YTiV₃FeO₉ in Pc, no. 7
functional: ML-r2SCAN+U
d ln M/d ln V: 0.19

Lu₅Zr₃N in P6₃/mcm, no. 193
functional: ML-r2SCAN meta-GGA
reflectance at the dip: 49.9 %